Estimates, from a fitted model

For each compound: ML-estimated θ_D [K]; ML-estimated volume per atom [Å³]; ML-estimated maximum zone-centre phonon frequency [cm⁻¹]; ML-estimated heat conductivity [W m⁻¹ K⁻¹]
DyAl2As2 309, 22, 377, 14.1
Pt0.9Fe0.1 254, 14.8, 199, 33.0
PtV₈ 415, 13.8, 320, 20.1
Ca₀.₉Sr₀.₁AgAs 264, 22, 217, 1.28
C₂O₃ 275, 12.3, 2215, 4.47
Cl₃Ta₄Ti₁₆ 306, 17.3, 372, 3.95
Ta0.41Fe0.59 383, 13.6, 348, 6.6
AsInSe 193, 26, 255, 2.34
Ni₂Zn₅ 364, 13.2, 257, 67
F₄Mn 315, 12.4, 692, 2.69
CrTa 353, 15.0, 295, 51
Cs₃DyLa₂Te₆ 150, 42, 148, 0.88
CdCo₂Gd₆ 181, 26, 166, 3.82
Cu₂Mo₅Sb (No. 140) 351, 15.0, 299, 15.7
TlSn2 119, 28, 101, 19.9
BiCaPd 197, 24, 188, 16.9
Lu₀.₆₄Sc₀.₃₆MnSi 370, 16.9, 366, 3.68
GaNbZn (No. 194) 423, 15.4, 289, 18.3
Na0.31Ca0.69Cu3Ru4O12 521, 10.2, 677, 5.8
GdN₂ 408, 12.6, 1108, 8.1
NaO₂P 392, 13.8, 1038, 3.09
BiSc 220, 27, 183, 22.9
La₀.₉₄Y₀.₀₆Ni₅ 361, 14.4, 291, 32.8
Co₀.₄₂Fe₁.₅₈CrGa 406, 12.1, 275, 6.0
Eu0.95Ca0.05Co1.92As2 257, 17.4, 269, 9.7
Au₀.₇₅Pt₀.₂₅Se₂ 187, 22, 226, 1.79
Ta₂H₁.₄Si₂.₆ 435, 12.3, 1053, 24.4
V₀.₄Zr₀.₆ 202, 19.5, 259, 9.7
LiC₄H₆BrO₆ 284, 10.7, 3192, 1.78
Tm₀.₉Fe₅.₈₅Eu₀.₁₅O₆ 413, 11.3, 644, 2.85
DyRuSi 303, 18.0, 357, 10.2
Ga₉OV₂ (No. 191) 318, 16.2, 399, 5.6